Machine-learning estimates, not calculations

corundum (aluminum oxide), Y_Al-S_O pair | ML-estimated HSE06 hybrid DFT | association energy for neutral defects (energy cost of separating the pair): 0.15 eV
diamond cubic Si [Fd-3m], Pd on Si's site next to interstitial vanadium (V, which isn't a vacancy) | ML-HSE06 hybrid DFT | association energy for E_F at the CBM (energy cost of separating the pair): 1.51 eV
wurtzite AlN [P63mc], Cd on Al's site next to interstitial Co | ML-predicted HSE06 hybrid DFT | association energy for Cd_Al^× + Co_i^•• → (Cd_Al–Co_i)^•• (energy cost of separating the pair): 1.29 eV
zinc-blende GaAs [F-43m], P on Ga's site next to interstitial Li | estimated HSE06 hybrid DFT | association energy for P_Ga^•• + Li_i^• → (P_Ga–Li_i)^••• (energy cost of separating the pair): -0.71 eV
4H-SiC [P63mc], interstitial C next to interstitial K | ML-HSE06 hybrid DFT | association energy for C_i′′ + K_i^• → (C_i–K_i)′ (energy cost of separating the pair): 2.01 eV
2H-WSe2 [P63/mmc], In on W's site next to interstitial Se | ML-predicted HSE06 hybrid DFT | association energy for In_W^× + Se_i^× → (In_W–Se_i)^× (energy cost of separating the pair): 0.23 eV
monoclinic hafnia, Fe_i-Lu_Hf pair | estimated HSE06 hybrid DFT | association energy for neutral defects (energy cost of separating the pair): 3.56 eV
diamond-cubic germanium [Fd-3m, No. 227], W_Ge-Si_Ge pair | estimated HSE06 hybrid DFT | association energy for Si_Ge^× + W_Ge^•• → (Si_Ge–W_Ge)^•• (energy cost of separating the pair): -0.13 eV
hexagonal lanthana [P-3m1, No. 164], W_La-N_O pair | ML-predicted HSE06 hybrid DFT | association energy for N_O^••••• + W_La^••• → (N_O–W_La)^•••••••• (energy cost of separating the pair): -1.15 eV
wurtzite GaN [P63mc], W on Ga's site next to interstitial Li | estimated HSE06 hybrid DFT | association energy for W_Ga^× + Li_i^• + e⁻ → (W_Ga–Li_i)^× (energy cost of separating the pair): 0.5 eV
β-gallium(III) oxide, Sn_Ga-P_Ga pair | ML-predicted HSE06 hybrid DFT | association energy for P_Ga^•• + Sn_Ga^• → (P_Ga–Sn_Ga)^••• (energy cost of separating the pair): -0.62 eV
α-quartz SiO2 [P3221], I on O's site next to a vacancy of Si | ML-estimated HSE06 hybrid DFT | association energy for neutral defects (energy cost of separating the pair): 9.34 eV